Machine-learning estimates, not calculations

Crystal  Functional  Remark  Interfacial work of separation [J m⁻²]
HfSi(001) deposited on Pt(100)  ML-estimated r2SCAN+rVV10  -  4.99
Pnma IrGe(001) on P4/mmm K2PdCl4(201)  ML-estimated r2SCAN+rVV10  this method failed a lab check: work of separation  0.48
Cmcm ScGe(010) on I-4 Cu2ZnSnS4(001)  ML-estimated r2SCAN+rVV10  this method failed a lab check: work of separation  2.02
V(110) on top of MoB2(01−12)  ML-estimated r2SCAN+rVV10  this method has passed no lab check, and failed one on pairs that react  5.36
Co2MnSi(110) deposited on TaSi2(10-10)  ML-estimated r2SCAN+rVV10  -  3.5
Os(0001) on Zr-ended SrZrO3(010) (orthorhombic perovskite structure)  ML-estimated r2SCAN+rVV10  this method failed a lab check: a work of adhesion's change between two substrates  1.67
Cu(110) deposited on CuAlSe2(101)  ML-estimated r2SCAN+rVV10  this method failed a lab check: work of separation  1.54
Sn(100) deposited on Sb2S3(100)  ML-estimated r2SCAN+rVV10  this method failed a lab check: work of separation  0.35
monoclinic BiVO4(110) deposited on AlGaN2(110) [wurtzite (10-10)]  ML-estimated r2SCAN+rVV10  -  1.37
Hf3Te2(001) deposited on SrZnF4(001)  ML-estimated r2SCAN+rVV10  this method failed a lab check: work of separation  0.44
Im-3m W(110) on R-3m KTbS2(0001)  ML-estimated r2SCAN+rVV10  this method failed a lab check: work of separation  0.36
I4/mmm In(001) on Cmce Bi2TeO6(010)  ML-estimated r2SCAN+rVV10  this method failed a lab check: work of separation  1.5
Fd-3m YPt2(110) on R-3m KLaO2(10-14)  ML-estimated r2SCAN+rVV10  this method failed a lab check: work of separation  1.19
TiH2(112) deposited on HfRu(100)  ML-estimated r2SCAN+rVV10  -  3.36
Pm-3m RuAl(110) on Fm-3m KCl(100)  ML-estimated r2SCAN+rVV10  this method failed a lab check: work of separation  0.44
CrSb(0001) deposited on rhombohedral InSe(0001)  ML-estimated r2SCAN+rVV10  this method failed a lab check: work of separation  1.69
Cmcm CrB(021) on Fm-3m Al(111)  ML-estimated r2SCAN+rVV10  -  4.78
Pt(111) on top of Al-ended Nb2AlC(0001)  ML-estimated r2SCAN+rVV10  this method has passed no lab check, and failed one on pairs that react  5.16
Nb(111) deposited on Rh(111)  ML-estimated r2SCAN+rVV10  -  4.87
I4/mmm In(001) on Cmce P(010)  ML-estimated r2SCAN+rVV10  this method failed a lab check: work of separation  0.47
P4/mbm Nb3B2(100) on R-3m LaCuO2(01-12)  ML-estimated r2SCAN+rVV10  this method failed a lab check: work of separation  2.29
Fm-3m Au(110) on C2/m Pt3Si(10-1)  ML-estimated r2SCAN+rVV10  -  2.7
Pm-3m MgAu(100) on P212121 BaSiO3(001)  ML-estimated r2SCAN+rVV10  this method failed a lab check: work of separation  0.71
I4/mmm TiAl3(001) on P4/nmm WO3(001)  ML-estimated r2SCAN+rVV10  this method failed a lab check: work of separation  2.36